Output of a DFT surrogate for real and hypothetical materials

According to ML-HSE06, ZrBaPS (P3m1) has a predicted VBM–CBM gap of 0.00 eV.

According to ML-r2SCAN, amorphous Fe42B38Co13Al7 (remark: a learned potential made the glass) has a ΔE_f of -0.06 eV atom⁻¹.

According to ML-r2SCAN+rVV10 with HSE06 band edges, 1L MoSi2N4 supported on Cd(10-10) (remark: this method failed a lab check) has an n-type barrier height of 0.32 eV.

At the ML-r2SCAN level, the (0001) surface of Sr3GaN3 (P6_3/m) shows a valence band maximum below the vacuum level of 3.66 eV.